Surrogate-model predictions

- zinc-blende GaAs in F-43m, Si on As's site next to Sr on Ga's site: surrogate HSE06 hybrid DFT E_bind (Si_As′ + Sr_Ga• ⇌ (Si_As–Sr_Ga)×, positive means attraction) 0.64 eV
- monoclinic HfO2 in P21/c, Se on O's site next to a vacancy of O: surrogate HSE06 hybrid DFT E_bind (Se_O× + V_O′′ ⇌ (Se_O–V_O)′′, positive means attraction) 0.96 eV
- HfZrO4 in #7, Ti substituting for Hf next to Mn substituting for Hf, an ordered alloy: surrogate HSE06 hybrid DFT E_bind (Mn_Hf′′ + Ti_Hf× ⇌ (Mn_Hf–Ti_Hf)′′, positive means attraction) 0.17 eV
- theta-Al2O3, interstitial F atom next to Cd substituting for Al: estimated HSE06 hybrid DFT E_bind (Cd_Al× + F_i× ⇌ (Cd_Al–F_i)×, positive means attraction) 0.78 eV
- wurtzite ZnO in P63mc, Al on Zn's site next to Y on Zn's site: ML-predicted HSE06 hybrid DFT E_bind (Al_Zn• + Y_Zn• ⇌ (Al_Zn–Y_Zn)••, positive means attraction) -0.42 eV
- wurtzite GaN, Sn substituting for Ga next to Cl substituting for N: ML-HSE06 hybrid DFT E_bind (Cl_N•• + Sn_Ga• ⇌ (Cl_N–Sn_Ga)•••, positive means attraction) -1.42 eV
- zinc-blende InP, Si substituting for P next to La substituting for In: ML-estimated HSE06 hybrid DFT E_bind (neutral defects, positive means attraction) 0.13 eV
- tetragonal SrTiO3 in #140, interstitial Be atom next to Re substituting for Sr: ML-estimated HSE06 hybrid DFT E_bind (Re_Sr•••• + Be_i•• ⇌ (Re_Sr–Be_i)••••••, positive means attraction) 0.08 eV
- beta-Ga2O3 in #12, interstitial Ni atom next to Ge substituting for Ga: ML-predicted HSE06 hybrid DFT E_bind (Ge_Ga• + Ni_i•• ⇌ (Ge_Ga–Ni_i)•••, positive means attraction) -0.87 eV
- wurtzite AlN, interstitial N next to an interstitial Li atom: ML-estimated HSE06 hybrid DFT E_bind (Li_i• + N_i× ⇌ (Li_i–N_i)•, positive means attraction) 0.54 eV
- α-SnO in P4/nmm, Na on Sn's site next to interstitial Li: surrogate HSE06 hybrid DFT E_bind (Na_Sn′ + Li_i• ⇌ (Na_Sn–Li_i)×, positive means attraction) 0.4 eV
- bixbyite Sc2O3, interstitial Cl atom next to an interstitial C atom: ML-HSE06 hybrid DFT E_bind (C_i′ + Cl_i′ ⇌ (C_i–Cl_i)′′, positive means attraction) 0.72 eV
- HfSiO4 in I41/amd, Ag on Si's site next to Ba on Si's site: ML-estimated HSE06 hybrid DFT E_bind (Ag_Si× + Ba_Si× ⇌ (Ag_Si–Ba_Si)×, positive means attraction) 1.35 eV
- zinc-blende AlAs in F-43m, interstitial Li next to interstitial Na: surrogate HSE06 hybrid DFT E_bind (Li_i• + Na_i• ⇌ (Li_i–Na_i)••, positive means attraction) -0.28 eV
- h-BN, interstitial Co atom next to P substituting for B: ML-HSE06 hybrid DFT E_bind (neutral defects, positive means attraction) 2.48 eV
- zinc-blende ZnSe, interstitial Co atom next to N substituting for Se: ML-HSE06 hybrid DFT E_bind (EF at the CBM, positive means attraction) 0.74 eV
- 4H-SiC, interstitial vanadium atom next to Mg substituting for C: ML-predicted HSE06 hybrid DFT E_bind (neutral defects, positive means attraction) 3.7 eV
- cubic Y2O3, Ge substituting for Y next to Cl substituting for O: surrogate HSE06 hybrid DFT E_bind (Cl_O• + Ge_Y′ ⇌ (Cl_O–Ge_Y)×, positive means attraction) 1.27 eV
- anatase TiO2 in #141, interstitial H atom next to S substituting for O: ML-estimated HSE06 hybrid DFT E_bind (neutral defects, positive means attraction) 0.14 eV
- beta-Si3N4 in #176, Y substituting for Si next to Mn substituting for Si: ML-predicted HSE06 hybrid DFT E_bind (Mn_Si• + Y_Si′ ⇌ (Mn_Si–Y_Si)×, positive means attraction) 0.94 eV
- cubic BAs in #216, interstitial N atom next to Mg substituting for B: surrogate HSE06 hybrid DFT E_bind (neutral defects, positive means attraction) 1.31 eV
- alpha-quartz SiO2, vacancy on the O sublattice next to Nb substituting for Si: ML-HSE06 hybrid DFT E_bind (neutral defects, positive means attraction) 1.08 eV
- InGaZnO4 in P2/m, Hf on In's site next to Mn on Ga's site, an ordered alloy: estimated HSE06 hybrid DFT E_bind (neutral defects, positive means attraction) 0.15 eV
- CuAu-I ordered InGaAs2, Ge substituting for In next to C substituting for As, an ordered alloy: estimated HSE06 hybrid DFT E_bind (C_As′ + Ge_In• ⇌ (C_As–Ge_In)×, positive means attraction) 0.26 eV